Machine-learning estimates, not calculations

Formula  Case  Functional  Migration barrier [eV]
zinc-blende InP  W_In–V_In complex, q = 0  surrogate r2SCAN  2.26